ML estimates for known or invented materials.

ML-r2SCAN+rVV10 run on Y(0001) on Sn-ended SrSnO3(010) (orthorhombic perovskite structure) (remark: this method failed a lab check) finished: work of separation (WoS) = 4.51 J m⁻²
ML-r2SCAN+rVV10 run on TiAl(101)/C-terminated W₂C(110) interface (remark: this method failed a lab check) finished: work of separation (WoS) = 3.80 J m⁻²
ML-r2SCAN+rVV10 run on CuPd(110)/NiSi(111) interface (remark: this method failed a lab check) finished: work of separation (WoS) = 3.49 J m⁻²
ML-r2SCAN+rVV10 run on Ga(010)/BaO-terminated BaSnO₃(001) interface (remark: this method failed a lab check) finished: work of separation (WoS) = 0.82 J m⁻²
ML-r2SCAN+rVV10 run on Ba(110)/Si-terminated V₃Si(111) interface (remark: this method failed a lab check) finished: work of separation (WoS) = 1.86 J m⁻²
ML-r2SCAN+rVV10 run on Tl(0001)/ZrN(110) interface (remark: this method failed a lab check) finished: work of separation (WoS) = 1.67 J m⁻²
ML-r2SCAN+rVV10 run on Ag(111) on LiF(001) (rock salt structure) (remark: this method failed a lab check) finished: work of separation (WoS) = 0.36 J m⁻²
ML-r2SCAN+rVV10 run on Pt(001)/BaWO₄(001) interface (remark: this method failed a lab check) finished: work of separation (WoS) = 0.79 J m⁻²
ML-r2SCAN+rVV10 run on Os(0001)/SrO-terminated SrTiO₃(001) interface (remark: this method failed a lab check) finished: work of separation (WoS) = 0.82 J m⁻²
ML-r2SCAN+rVV10 run on Li(110) on YAlO3(100) (orthorhombic perovskite structure) (remark: this method failed a lab check) finished: work of separation (WoS) = 1.34 J m⁻²
ML-r2SCAN+rVV10 run on Rh(001)/MgSiN₂(010) interface (remark: this method failed a lab check) finished: work of separation (WoS) = 2.51 J m⁻²
ML-r2SCAN+rVV10 run on Bi(0001)/LiTaO₃(10−10) interface (remark: this method failed a lab check) finished: work of separation (WoS) = 0.30 J m⁻²
ML-r2SCAN+rVV10 run on Cu₃Au(111)/ScPO₄(100) interface (remark: this method failed a lab check) finished: work of separation (WoS) = 0.61 J m⁻²
ML-r2SCAN+rVV10 run on Ni(001)/Ti-terminated Ti₂SnC(0001) interface (remark: this method failed a lab check) finished: work of separation (WoS) = 5.44 J m⁻²
ML-r2SCAN+rVV10 run on Pd(111)/LaPO₄(001) interface (remark: this method failed a lab check) finished: work of separation (WoS) = 0.86 J m⁻²
ML-r2SCAN+rVV10 run on Tl(0001)/BaO-terminated BaSnO₃(001) interface (remark: this method failed a lab check) finished: work of separation (WoS) = 0.52 J m⁻²
ML-r2SCAN+rVV10 run on Pd(001)/LiTaO₃(11−20) interface (remark: this method failed a lab check) finished: work of separation (WoS) = 1.30 J m⁻²
ML-r2SCAN+rVV10 run on Cu(001)/SrVO₃(110) interface (remark: this method failed a lab check) finished: work of separation (WoS) = 1.14 J m⁻²
ML-r2SCAN+rVV10 run on Cd(0001) on Si-ended CoSi(111) (FeSi structure) (remark: this method failed a lab check) finished: work of separation (WoS) = 1.79 J m⁻²
ML-r2SCAN+rVV10 run on Cr(110)/CeO₂(110) interface (remark: this method failed a lab check) finished: work of separation (WoS) = 2.49 J m⁻²
ML-r2SCAN+rVV10 run on Ti(0001)/La₂SiO₅(−101) interface (remark: this method failed a lab check) finished: work of separation (WoS) = 1.86 J m⁻²
ML-r2SCAN+rVV10 run on Rh(111) on NbC(001) (rock salt structure) (remark: this method failed a lab check) finished: work of separation (WoS) = 3.66 J m⁻²
ML-r2SCAN+rVV10 run on Pb(001)/YF₃(111) interface (remark: this method failed a lab check) finished: work of separation (WoS) = 0.30 J m⁻²
ML-r2SCAN+rVV10 run on Au(111) on PtSi(111) (MnP structure) (remark: this method failed a lab check) finished: work of separation (WoS) = 2.25 J m⁻²
ML-r2SCAN+rVV10 run on Cd(0001)/W₅Si₃(101) interface (remark: this method failed a lab check) finished: work of separation (WoS) = 1.97 J m⁻²
ML-r2SCAN+rVV10 run on Os(0001)/MgO(110) interface (remark: this method failed a lab check) finished: work of separation (WoS) = 2.17 J m⁻²
ML-r2SCAN+rVV10 run on Fe(110)/NaTaO₃(120) interface (remark: this method failed a lab check) finished: work of separation (WoS) = 1.42 J m⁻²
ML-r2SCAN+rVV10 run on TiN(001)/ZrC(001) interface (remark: this method failed a lab check) finished: work of separation (WoS) = 1.36 J m⁻²
ML-r2SCAN+rVV10 run on Pt(001)/TiC(001) interface (remark: this method failed a lab check) finished: work of separation (WoS) = 3.59 J m⁻²
ML-r2SCAN+rVV10 run on RuAl(110)/Si₂N₂O(010) interface (remark: this method failed a lab check) finished: work of separation (WoS) = 2.39 J m⁻²
ML-r2SCAN+rVV10 run on Tl(0001) on LiTaO3(10−10) (lithium niobate structure) (remark: this method failed a lab check) finished: work of separation (WoS) = 0.39 J m⁻²
ML-r2SCAN+rVV10 run on Na(110)/Ta₂O₅(100) interface (remark: this method failed a lab check) finished: work of separation (WoS) = 0.94 J m⁻²